ML estimates (not first-principles results).

formula	space group	case	method	remark	result
LaYO3 (110) on top of Sb2S3 (100)	-	-	ML-r²SCAN+rVV10	this method failed a lab check	work of separation 0.81 J/m²
glassy 74.2SnO2-15.7Ga2O3-10.1In2O3 (mol%)	-	-	ML-r2SCAN meta-GGA	a learned potential made the glass	static dielectric constant 14.3
Cmcm ZrGe2(010) on P6222 MoSi2(10-10)	-	-	ML-r²SCAN+rVV10 with HSE06 band edges	this method failed a lab check	electron barrier 0.73 eV
monoclinic As2 Fe2 O7	C2/c, No. 15	nitrogen on the oxygen site (NO), under the most favorable growth conditions for the defect	ML-r²SCAN with HSE06 band edges	further charges may be stable	formation energy with Fermi level in mid gap 2.93 eV
CoAl (110) deposited on Ta3N5 (011) (pseudobrookite type)	-	-	ML-r²SCAN+rVV10 with HSE06 band edges	-	electron barrier 0.19 eV
LiIrCl6	C2	-	ML-r²SCAN+rVV10	without LO-TO splitting	highest zone-center phonon 386 cm-1
TiN(001) on Ti-ended Ti2AlN(0001) (211 MAX structure)	-	-	ML-r²SCAN+rVV10	this method failed a lab check	work of separation 3.10 J/m²
Sr2Al3Sn	R-3m	Sn and Al on each other's sites, charge: 0	ML-r2SCAN meta-GGA	-	energy to exchange two nearby atoms 0.33 eV
orthorhombic Sc1 Y1	Pnma, No. 62	-	ML-r2SCAN meta-GGA	-	shear modulus 27.8 GPa
trigonal Br6 Fr3 Rh1	P3, No. 143	-	ML-HSE06 hybrid DFT	-	predicted band gap 3.08 eV
Zn2In2S5 homobilayer	-	-	ML-r²SCAN+rVV10	this method failed a lab check	work of separation 0.521 J/m²
rhombohedral Bi2 S2 Se1	R-3m, No. 166	temperature: 300	ML-r²SCAN+rVV10	-	mean lattice thermal conductivity with one isotope of each element at 300 K by the Boltzmann equation in r2SCAN 2.37 W/(m K)
rhombohedral Al3 Ga3 Mg1 Pt1 Ti24	R3m, No. 160	(11-20) surface	ML-r2SCAN meta-GGA	-	work function 3.63 eV
Fm-3m Co2FeAl(100) on I-42d ZnSnP2(100)	-	-	ML-r²SCAN+rVV10 with HSE06 band edges	this method failed a lab check	electron barrier 1.04 eV
tetragonal Cd1 Ga2 Se7 Sr2	I-4, No. 82	-	ML-r²SCAN and r²SCAN+rVV10	-	static dielectric constant 14.6
monoclinic As4 Ca13 O7 S2 Ti1	P21, No. 4	-	ML-r²SCAN+rVV10	-	formation energy -2.49 eV/atom
tetragonal Cd1 Cs1 Pb1 Rb1 Se4	P-42c, No. 112	(211) surface	ML-r²SCAN+rVV10	-	surface energy 0.38 J/m2
tetragonal Ga1 Ir2 Mn4 Ru1	I-4m2, No. 119	-	ML-r2SCAN meta-GGA	-	plasma frequency 2.81 eV
orthorhombic Ca1 Cu1 S2 Sc1 Se1	Cmcm, No. 63	-	ML-r2SCAN meta-GGA	without LO-TO splitting	highest zone-center phonon 313 cm-1
P-4m2 AlInP2(112) [zincblende (110)] on Fm-3m CaO(100)	-	-	ML-r²SCAN+rVV10	this method failed a lab check	work of separation 0.69 J/m²
CaMg2As2 (10-11) on top of NbB (010), coincidence cell 2	-	-	ML-r²SCAN+rVV10	this method failed a lab check	work of separation 2.06 J/m²
TlAgO2	I4/mmm	(110) surface	ML-r2SCAN meta-GGA	-	work function 5.33 eV
monoclinic Al1 Co1 Li2 O4	C2/m, No. 12	neutral missing oxygen atom (VO), O-rich regime	ML-r²SCAN+rVV10	-	formation energy 4.91 eV
amorphous Ta46Zr33Ba21 oxide	-	-	ML-r²SCAN+rVV10	a learned potential made the glass	formation energy -3.34 eV/atom
LaPb3 (100) deposited on LaCuO2 (01-12)	-	-	ML-r²SCAN+rVV10 with HSE06 band edges	this method failed a lab check	electron barrier 0.87 eV
cubic Al1 Mn1	Pm-3m, No. 221	(111) surface	ML-r2SCAN meta-GGA	-	surface energy 1.62 J/m2
orthorhombic Ag2 Nb1 O8 Re1	Cmc21, No. 36	-	ML-HSE06, on the structure from r²SCAN	-	electronic permittivity in HSE06 5.77
melt-quenched amorphous W56P28Ti9B7	-	-	ML-r2SCAN meta-GGA	a learned potential made the glass; the modulus is about 15% above a fully relaxed glass's	Young's modulus 214 GPa
amorphous Mg57Co43 oxide	-	-	ML-r²SCAN with HSE06's shift	a learned potential made the glass; this method failed a lab check	predicted Tauc gap 3.77 eV
trigonal Ca2 F6 Pb1	P-3m1, No. 164	-	ML-r²SCAN0	without LO-TO splitting	highest zone-center phonon 394 cm-1
BaSrNi2O6	P-6m2	-	ML-r²SCAN+U	-	shear modulus 41.1 GPa
NbPdC	Imma	-	ML-r2SCAN meta-GGA	-	shear modulus 99 GPa